Throughout this document, values are a machine-learned model's estimates of what the named functional would produce, not calculations or measurements. Some random noise has been added.

Question: For lithium at an interstitial site sitting between the NiSi<sub>2</sub> film and the Ge(001) surface (remark: an idealized interface), what is the dopant segregation energy (positive if the dopant prefers the semiconductor interior to every interface site) in surrogate r²SCAN? Answer: about -1.20 eV.
If surrogate r²SCAN is used for the Cr(110)/rock salt-structured ZrN(110) interface with fluorine at a coverage of 0.62 ML (remark: not checked against measurements), the resulting impurity-modified work of separation is 0.4 J/m2.
Q: What is the surrogate HSE06 complex binding energy (energy released on pairing) for neutral defects for Cd on Si's site next to Na on Ge's site in zinc-blende SiGe (F-43m, an ordered alloy)? A: 1.59 eV.
We consider Rh(111) on rhombohedral perovskite-structured LaAlO<sub>3</sub>(10-14) with 2.5e14 carbon atoms per square centimetre between them (remark: not checked against measurements), for which the surrogate r²SCAN interfacial work of separation (both surfaces relaxed, impurity retained by the one that binds it more strongly) is 1.0 J/m2.
Surrogate r2SCAN+rVV10 puts the separation energy per unit area (after relaxation, impurity kept on the side that minimizes the energy) for the Nb(110)/B-type pentoxide-structured Nb<sub>2</sub>O<sub>5</sub>(111) stack with a sheet density of 6.9e14 chlorine atoms per cm² between the layers (remark: this method failed a lab check: a work of adhesion's change between two substrates) at 0.4 J/m2.
With the surrogate HSE06 functional, the E_b (positive if bound) for neutral defects for interstitial Fe next to interstitial Hf in cubic scandia (#206) works out to 1.17 eV.
With the surrogate r²SCAN functional, the dopant segregation energy (positive if the dopant prefers the semiconductor interior to every interface site) for beryllium on a host lattice site at the Si(111) face beneath a layer of Hf<sub>3</sub>Si<sub>2</sub> (U3Si2 type) (remark: an idealized interface) works out to -2.1 eV.
Surrogate HSE06 | Sb on Zn's site next to interstitial B in zinc-blende ZnS (F-43m) | binding energy (positive if they attract) (between neutral defects) | 2.0 eV
Surrogate HSE06 complex binding energy (energy released on pairing) for neutral defects for a hafnium–fluorine defect pair (Hfᵢ–F_Se) in 2H-WSe₂ (P6₃/mmc): 2.4 eV.
When a Br atom occupying an As lattice site next to a Sb atom occupying a Ga lattice site in gallium(III) arsenide (GaAs) is treated with surrogate HSE06, the binding energy (positive if they attract) (between neutral defects) is about 1.3 eV.
For H on O's site next to Nb on In's site in bixbyite In2O3 (Ia-3), the binding energy Eb (neutral defects, isolated defects minus complex) at the surrogate HSE06 level of theory is -0.2 eV.
With exchange and correlation described by surrogate r²SCAN, the segregation energy (dopant energy at the best interface site minus that inside the semiconductor) for the Y<sub>5</sub>Ge<sub>3</sub>/Si(001) heterointerface hosting silver at an interstitial site (remark: an idealized interface) is -3.7 eV.
Using surrogate r2SCAN+rVV10, we find that the relaxed work of adhesion for rock salt-structured NaCl(001) covered first with 8.9e14 fluorine atoms per square centimetre and then with Sb(0001) (remark: this method failed a lab check: a work of adhesion's change between two substrates) is about 0.3 J/m2.
Within surrogate HSE06, the pair binding energy for neutral defects (energy cost of separating the pair) for a defect pair of Hf on the Zn site and an interstitial Ti atom in B4 zinc oxide comes to -0.80 eV.
When an interface between Al<sub>0.8</sub>Y<sub>0.2</sub>O<sub>1.5</sub> and Ge(001) containing an interstitial silver atom (remark: an idealized interface; a learned potential made the glass) is treated with surrogate r²SCAN, the dopant segregation energy (positive if the dopant prefers the semiconductor interior to every interface site) is -1.53 eV.
